{"formula": "Ag2MgSiSe2S2", "sg": "Fmm2, #42", "case": "at 300 K", "xc": "ML-r²SCAN", "κ_L,c [W/m·K]": 0.64}